Output of a DFT surrogate for materials that may not exist (not calculations)

We ran ML-r2SCAN on CsClH2SO3 (space group R3m) and found that its R (below Eg) is 0.0479.

We ran ML-r2SCAN on Ba2SrBi2O6 (space group R-3) and found that its R (below Eg) is 0.115.

When Na3Tl3As2Se6 (space group P-1) is calculated with ML-HSE06, the R (below Eg) is 0.201.

We ran ML-r2SCAN on Fr2NaBF6 (space group P-1) and found that its R (below Eg) is 0.0352.

When TbMnO3 (space group Pnma) is calculated with ML-HSE06, the R (below Eg) is 0.143.

We ran ML-r²SCAN and r²SCAN+rVV10 on SnBi4S8 (space group F-43m) and found that its R (below Eg) is 0.254.

We ran ML-HSE06 on MgMoN2 (space group P63mc) and found that its R (below Eg) is 0.292.

When Mg6HfO8 (space group Fm-3m) is calculated with ML-HSE06, the R (below Eg) is 0.075.

We ran ML-HSE06 on DyAg3Co4O12 (space group Im-3) and found that its R (below Eg) is 0.233.

We ran ML-r2SCAN on LaAgSeS (space group Cc) and found that its R (below Eg) is 0.214.

We ran ML-HSE06 on Hg3In4O6F6 (space group R3m) and found that its R (below Eg) is 0.094.

We ran ML-r²SCAN and r²SCAN+rVV10 on Ca3Te2Se (space group P-3m1) and found that its R (below Eg) is 0.166.

When LiYS2O8 (space group P-1) is calculated with ML-HSE06, the R (below Eg) is 0.0566.

We ran ML-r²SCAN and r²SCAN+rVV10 on SnTe2 (space group P-3m1) and found that its R (below Eg) is 0.352.

When Sr2Ta2O7 (space group Cmc21) is calculated with ML-HSE06, the R (below Eg) is 0.108.

When BaCdHg8O10 (space group P3m1) is calculated with ML-r²SCAN and HSE06, the R (below Eg) is 0.138.